Estimates, from a fitted model

SrSe0.6S0.4 is described by an ML-estimated χ of 2.42 eV.